{"formula": "lead monoxide", "sg": "P4/nmm", "case": "Bi on the Pb site (BiPb)", "xc": "ML-r2SCAN+rVV10 with HSE06 band edges", "remark": "further charges may be stable", "(+/0) CTL above the VBM [eV]": 1.9}
{"formula": "hafnium zirconium aluminum silicide (HfZrAl₄Si₂)", "sg": "Pm", "xc": "ML-PBEsol", "modulus of rigidity (G) [GPa]": 73}
{"formula": "calcium tin telluride (Ca₄SnTe₅)", "sg": "P2₁/m", "case": "interstitial Te diffusion, path: the easiest", "xc": "ML-HSE06 on a learned potential's paths", "migration energy [eV]": 0.4}
{"formula": "Mo-Fe-Rh-Pt compound MoFeRhPt", "sg": "I4̄m2", "xc": "ML-r²SCAN", "plasma energy [eV]": 4.9}
{"formula": "Ca4Ce5Y5Ag10", "sg": "Pnma", "case": "neutral Y vacancy, Y-rich", "xc": "ML-r2SCAN+rVV10", "formation energy E_f [eV]": 1.8}
{"formula": "CaMoO4", "sg": "I41/a", "xc": "ML-r2SCAN+U", "remark": "without LO-TO splitting", "maximum zone-center phonon frequency (no LO-TO splitting) [1/cm]": 915}
{"formula": "In₀.₇₅Al₀.₂₅As₀.₃₇₅Sb₀.₆₂₅/In₀.₂₅Al₀.₇₅As₀.₆₂₅Sb₀.₃₇₅, pseudomorphic on InP(001)", "xc": "ML-HSE06 + spin-orbit coupling", "remark": "this method failed a lab check", "CBO (In₀.₂₅Al₀.₇₅As₀.₆₂₅Sb₀.₃₇₅ relative to In₀.₇₅Al₀.₂₅As₀.₃₇₅Sb₀.₆₂₅) [eV]": 0.5}
{"formula": "hafnium manganese gold carbide (HfMn₂AuC)", "sg": "P4/mmm", "xc": "ML-r²SCAN", "estimated band-gap energy [eV]": 0.0}
{"formula": "zinc beryllium sulfide (Zn₄BeS₅)", "sg": "I4̄m2", "case": "Li on the Be site (LiBe)", "xc": "ML-r2SCAN with HSE06 band edges", "remark": "further charges may be stable", "(0/-) CTL above the VBM [eV]": 0.3}
{"formula": "Sn₂Sc₃ZrLa₃Ba₃O₁₈", "sg": "P2₁", "xc": "ML-r²SCAN", "high-frequency dielectric constant": 4.4}
{"formula": "Pm-3m LaCd(110) on I4/mmm Bi2O2Se(101)", "xc": "ML-r2SCAN+rVV10", "remark": "this method failed a lab check", "work of separation [J/m²]": 2.1}
{"formula": "Amm2 BaTiO3(010) on F-43m InSb(110)", "xc": "ML-r2SCAN+rVV10 with HSE06 band edges", "VBO (BaTiO₃ relative to InSb) [eV]": -3.1}
{"formula": "SnTeO₄", "sg": "C222₁", "xc": "ML-r²SCAN", "ε_elec from r2SCAN": 4.4}
{"formula": "HgCu₂Cd₅TeSe₃S₄", "sg": "P1̄", "case": "(001)-oriented surface", "xc": "ML-r²SCAN", "surface formation energy [J/m²]": 0.3}
{"formula": "CHO", "sg": "P1̄", "xc": "ML-r²SCAN", "average linear thermal expansion coefficient at room temperature [10⁻⁶/K]": 21}
{"formula": "thallium in copper at 700 K", "xc": "ML-r²SCAN", "free energy of solute segregation to grain boundaries [eV]": -0.7}